Machine-learning estimates, not calculations

Within ML-predicted HSE06, an extra F atom between lattice sites adjacent to the Cl_O substitutional defect in θ-Al2O3 is found to have an association energy for Cl_O(+1) + F_i(-1) → Cl_O–F_i(0) of 1.21 eV.